Calculated results with some random noise added

baddeleyite-type HfO2, Nb atom occupying a Hf lattice site adjacent to an In atom occupying a Hf lattice site (Nb(Hf)–In(Hf)); approximate DFT-HSE06; (−1/−2) thermodynamic transition level above the valence band edge: 4.69 eV